ML estimates for possibly hypothetical materials (not simulated directly):

| crystal | symmetry | method | result |
|---|---|---|---|
| triclinic Y₆TiSi₂Ge₄Pt₉ | P1̄, #2 | ML-r2SCAN meta-GGA | stiffness coefficient c66 63.4 GPa |
| tetragonal Li₄Mg₂Al₇Ga₂Ag₆ | P4/nmm, #129 | ML-r2SCAN meta-GGA | unscreened intraband plasma energy 6.11 eV |